Estimates, from a fitted model

Columns: ML-estimated elastic constant C11 [GPa]; ML-estimated incompressibility [GPa]; ML-estimated melting point [kelvin]; ML-estimated thermal conductivity [W/m·K]
AsNbSr: 120 68 1861 6.8
V0.8Nb0.2: 230 172 1966 15.5
Nd3Co29Ge4Br10: 150 80 1318 3.86
Na3Er2S2F5: 120 59 1391 2.57
Na5N4: 62 32.8 700 3.66